## Y2Ru2Si2C in C2/m
ML-r2SCAN meta-GGA results
Drude plasma energy ħΩ_p: 3.14 eV

## RuNb2 (101) in #139
ML-r2SCAN meta-GGA results
work function φ: 3.63 eV